Estimates from a network trained on simulations

ML-GW (G₀W₀@r²SCAN) gives Al$_8$B$_3$P$_3$C$_4$ in Imma, no. 74 a predicted band gap of 0.95 eV.

ML-HSE predicts that Pb$_6$O(BO$_3$)$_3$Br in Pbcm, no. 57 has a predicted band gap of 3.83 eV.

ML-HSE gives C$_5$H$_4$ZnN$_2$O$_5$ in P2$_1$, no. 4 a predicted band gap of 4.87 eV.

ML-HSE gives Ga$_2$AsS$_4$ in P4/nnc, no. 126 a predicted band gap of 3.00 eV.

ML-HSE gives Cu2MnO4 in Fddd a predicted band gap of 1.50 eV.

ML-HSE predicts that NbAl$_5$MoO$_{13}$ in P3$_1$, no. 144 has a predicted band gap of 4.00 eV.

ML-HSE predicts that rhombohedral BaTiN₂ in #167 has a predicted band gap of 1.77 eV.

ML-HSE06+D3 gives BaMnSnSe$_4$ in Fdd2, no. 43 a predicted band gap of 2.60 eV.

ML-HSE predicts that Ho$_3$BiS$_6$ in Ia$\bar{3}$, no. 206 (remark: 4f levels left out) has a predicted band gap of 2.59 eV.

ML-HSE predicts that MgTaMn$_2$Ge$_2$O$_{12}$ in P312, no. 149 has a predicted band gap of 1.93 eV.

ML-HSE06+D3 predicts that YSiTe$_3$ in P$\bar{3}$1c, no. 163 has a predicted band gap of 1.56 eV.

ML-HSE gives TbPtTaO$_6$ in P$\bar{1}$, no. 2 (remark: 4f levels left out) a predicted band gap of 3.35 eV.

ML-HSE predicts that trigonal BiAl₂O₄F in #145 has a predicted band gap of 5.14 eV.

ML-HSE gives ZrW7Se8O32 in P1 a predicted band gap of 0.90 eV.

ML-HSE gives C$_4$H$_6$DyFO$_6$ in C2/m, no. 12 (remark: 4f levels left out) a predicted band gap of 6.69 eV.

ML-HSE gives PbTiHfO6 in P42nm a predicted band gap of 3.07 eV.

ML-HSE gives TmTiO$_3$Cl in C2/m, no. 12 (remark: 4f levels left out) a predicted band gap of 4.92 eV.

ML-HSE gives BaMg$_2$Y$_2$N$_4$ in P4/m, no. 83 a predicted band gap of 2.18 eV.

ML-HSE gives Cu2Sn2SbAs2Se6 in P2/m a predicted band gap of 0.00 eV.

ML-HSE gives Ir$_3$Se$_4$ in R$\bar{3}$m, no. 166 a predicted band gap of 0.00 eV.

ML-HSE gives Sn$_8$PoGe$_{18}$Te$_4$Se$_{24}$ in Amm2, no. 38 a predicted band gap of 0.47 eV.

ML-HSE predicts that Fr$_2$LiCo$_3$F$_{12}$ in R$\bar{3}$m, no. 166 has a predicted band gap of 3.93 eV.

ML-HSE predicts that La$_3$MnMo$_2$O$_9$ in C2/m, no. 12 has a predicted band gap of 1.22 eV.

ML-HSE gives NaBe$_2$AlO$_4$ in R$\bar{3}$m, no. 166 a predicted band gap of 7.41 eV.

ML-HSE06 with spin-orbit coupling predicts that K2CeSc2Se6 in C2/m has a predicted band gap of 1.88 eV.

ML-HSE gives AgBi(CO$_3$)$_2$ in C2/c, no. 15 a predicted band gap of 4.62 eV.

ML-HSE predicts that K2NaLiZnCrAs3 in P-1 has a predicted band gap of 0.52 eV.

ML-HSE gives F13H10O4 in P-1 a predicted band gap of 3.00 eV.

ML-HSE gives Ag$_2$MgHfTe$_4$ in P2/m, no. 10 a predicted band gap of 0.15 eV.

ML-HSE predicts that K$_6$Na$_2$Co$_3$GeI$_{16}$ in P2$_1$, no. 4 has a predicted band gap of 2.28 eV.

ML-HSE predicts that Sr$_2$Y$_2$Cu$_2$CSe$_4$S in R3, no. 146 has a predicted band gap of 1.99 eV.

ML-HSE gives InRe3O6 in P-1 a predicted band gap of 1.06 eV.